# Estimates from a network trained on simulations for possibly hypothetical materials (not first-principles results)

| formula | symmetry | system | method | remark | result |
|---|---|---|---|---|---|
| Rb8Gd8Hf7TiO32 | P1 | - | ML-r2SCAN | - | hole mass 7 m_e |
| Sc3CoC4 on O-terminated diamond(111) | - | - | ML-r2SCAN | - | interfacial energy per unit area (γ_int) -5.9 J/m² |
| interface between crystalline NbMo and a-HfO2, with 7 O/nm² at the interface | - | - | ML-r2SCAN | a learned potential made the glass; this method failed a lab check | effective work function 4.3 eV |
| GaFe4B3 | Pm, no. 6 | - | ML-r2SCAN | - | estimated electronic band gap 0.0 eV |
| interface of InxGa1−xAs (x = 0.9375) with HgxCd1−xSe (x = 0.0625), coherently strained to (001)-oriented GaSb | - | - | ML-HSE06 + spin-orbit coupling | this method failed a lab check | VBM of In0.9375Ga0.0625As relative to Hg0.0625Cd0.9375Se 0.7 eV |
| melt-quenched amorphous Si0.53Al0.33Ca0.14O1.695 | - | - | ML-r²SCAN+rVV10 | a learned potential made the glass | mass density 2.6 g/cc |
| Sb(0001) on Bi2O3(010) (bismite structure) | - | - | ML-r²SCAN+rVV10 | this method failed a lab check | W_sep 0.3 J/m² |
| Ti2RhV | Pnna | - | ML-r2SCAN | - | formation energy -0.5 eV per atom |
| P63/mmc Ru(10-11) on P-3m1 TiS2(0001) | - | - | ML-r²SCAN+rVV10 with HSE06 band edges | this method failed a lab check | n-type Schottky barrier 0.2 eV |
| LaAg7Sb5 | Imm2, no. 44 | - | ML-r2SCAN | - | modulus of rigidity 21 GPa |
| interface of InxAl1−xAs (x = 0.1875) with AlxGa1−xAs (x = 0.5), coherently strained to (001)-oriented In0.125Ga0.875As | - | - | ML-HSE06 + spin-orbit coupling | this method failed a lab check | VBM of In0.1875Al0.8125As relative to Al0.5Ga0.5As -0.2 eV |
| Mg2PdAg | Fm-3m, no. 225 | - | ML-r2SCAN | - | plasma frequency ωp 8.2 eV |
| Tl2SrO2 | P-42m, no. 111 | - | ML-r2SCAN | - | average linear thermal expansion coefficient at 300 K 19 ×10⁻⁶ K⁻¹ |
| BaLu2NF11 | P1, no. 1 | - | ML-r²SCAN and HSE06 | - | static relative permittivity 8 |
| hexagonal Ti(0001)/monoclinic ZrS3(001) | - | - | ML-r²SCAN+rVV10 with HSE06 band edges | this method failed a lab check | n-type Schottky barrier 0.0 eV |
| ordered Al2CSe0.5S0.5 | I-4, no. 82 | (2 1 1) face, from the bulk band edges | ML-HSE06 | - | VBM depth below vacuum 6.2 eV |
| a-Ga0.84Si0.16 | - | - | an ML model of a learned potential | - | mass density 4.6 g/cc |
| La2O3 (lanthanum oxide) | P-3m1, no. 164 | - | ML-r2SCAN | without LO-TO splitting | highest Γ-point phonon frequency 437 1/cm |
| Re(0001)/single-layer PbI2 | - | - | ML-r²SCAN+rVV10 with HSE06 band edges | this method failed a lab check | n-type Schottky barrier -0.1 eV |
| melt-quenched amorphous Ga0.09Ge0.12Te0.79 | - | - | ML-r²SCAN+D3 | a learned potential made the glass | estimated bandgap without tail states 0.9 eV |
| film of VNi2Ga on AlP(001) | - | - | ML-r²SCAN with HSE06 band edges | this method failed a lab check | n-type Schottky barrier 0.6 eV |
| P3O6F3 | R3m | - | ML-HSE06 | - | estimated electronic band gap 7.8 eV |
| CsCu5S3 | Pmma, no. 51 | - | ML-r2SCAN | - | estimated electronic band gap 0.4 eV |
| SrZnMn(PO4)2 | P-1, no. 2 | - | ML-r²SCAN+U | - | CBM effective mass 0.5 m_e |